Estimates, from a fitted model

Columns: ML-estimated lattice component of the thermal conductivity [W/mK]; ML-estimated volume per atom [Å³]
Ce0.91Fe4Bi9.576Sb2.394: 0.92 25.3
Gd2Ni12P7 (P-6): 3.39 12.71
Sr₀.₉₆Fe₃.₉Ru₀.₁Sb₁₁.₉₄: 1.66 22.7
Bi₄Rb₂S₈Sr: 0.94 27.9
HoHfAl2SiGe: 4.94 18.38
Zn₅Ca₃Rb₂P₆: 2.58 22.5
MgNaN: 6.3 13.60
In₄AlAs₅: 11.6 26.6
PtCs₂S₂: 1.99 29.5
Sn₃Os: 2.20 21.7
La₃SbGeTe₇: 0.64 31.6
Cd₀.₀₅Zn₀.₉₅Cu₂GeTe₄: 3.31 26.7
LuIAu: 1.87 27.6
Yb₀.₉₄Fe₄Sb₁₁.₃₅Ru₀.₇₂: 1.31 21.5
Fe₈Rb₂O₁₃: 4.05 12.82
CaMgSb₂Cd: 1.32 28.1
CuRuSb₆: 2.10 25.2
GaCuRb₂: 1.42 40.5
RuGe₀.₂₄Sb₂Te₀.₇₆: 1.52 23.4
Ni₂Ca₇Si₅: 3.57 23.4
Ba₀.₂₄₅Ca₀.₇₃₅Fe₄Sb₁₂.₀₈: 1.59 22.7
ZrCu₂Ge₂: 4.83 15.32
RuGe₀.₁₁Sb₂Te₀.₈₉: 1.31 23.9
Cu₂TiMgP₂: 2.91 14.20
Ni₆Dy₆P₁₇: 5.7 16.40
FeVGe: 8.6 13.13
Ga₂Er₈LiCsS₁₆: 1.48 23.1
Al₂GeS: 11.9 21.8
CuIn0.9Al0.1Te2: 3.83 29.3
YAsTe: 3.19 24.8
BaKSb: 0.95 40.8
NdNa₃Sb₂ (#164): 1.48 28.2